Estimates, from a fitted model

ML-estimated Debye temperature [kelvins]
P12Ru4Sr: 565
ClH2Mg2N5O10 [P1, No. 1]: 316
BaV2: 171
B2CRh2Yb: 330
Y7S2Fe2: 269
Cd0.27Mg0.73S: 307
Ba(AuO)2: 165
Te5EuSb3: 169